Estimated by a model fitted to DFT

[estimated r²SCAN+rVV10] ThGe(100) [Fm3̄m]/PbS(100) [Fm3̄m] (remark: this method failed a lab check: work of separation): work per unit area to separate the interface into two free surfaces = 1.65 J m⁻²
[estimated r²SCAN+rVV10] Ni(110) [Fm3̄m]/Ti₅Te₄(100) [I4/m]: work per unit area to separate the interface into two free surfaces = 2 J m⁻²
[estimated r²SCAN+rVV10] Er(0001) [P6₃/mmc]/Tl(101̄0) [P6₃/mmc]: work per unit area to separate the interface into two free surfaces = 1.9 J m⁻²
[estimated r²SCAN+rVV10] Sr-ended SrSnO₃(010)–Cu₃Au(111) interface (remark: this method failed a lab check: a work of adhesion's change between two substrates): reversible work per unit area to separate the interface into two free surfaces = 0.91 J m⁻²
[estimated r²SCAN+rVV10] W(100) [Im3̄m]/RuAl(100) [Pm3̄m]: work per unit area to separate the interface into two free surfaces = 6.15 J m⁻²
[estimated r²SCAN+rVV10] P42/mnm CrO2(110) on Fm-3m PbSe(110) (remark: this method failed a lab check: work of separation): work per unit area to separate the interface into two free surfaces = 1.06 J m⁻²
[estimated r²SCAN+rVV10] Pm-3m HfRu(100) on Fm-3m Ir(110): work per unit area to separate the interface into two free surfaces = 6.02 J m⁻²
[estimated r²SCAN+rVV10] TaTe₄(100) [P4/mcc]/TiAl(101) [P4/mmm]: work per unit area to separate the interface into two free surfaces = 1.25 J m⁻²
[estimated r²SCAN+rVV10] VB(111) [Cmcm]/CoGa(110) [Pm3̄m]: work per unit area to separate the interface into two free surfaces = 3.78 J m⁻²
[estimated r²SCAN+rVV10] Nb₅Te₄(110) [I4/m]/WP₂(111) [Cmc2₁]: work per unit area to separate the interface into two free surfaces = 1.17 J m⁻²
[estimated r²SCAN+rVV10] Ru(101̄0) [P6₃/mmc]/ScVO₄(101) [I4₁/amd] (remark: this method failed a lab check: work of separation): work per unit area to separate the interface into two free surfaces = 1.61 J m⁻²
[estimated r²SCAN+rVV10] Ti₃B₄(001) [Immm]/MnPd(110) [P4/mmm]: work per unit area to separate the interface into two free surfaces = 3.28 J m⁻²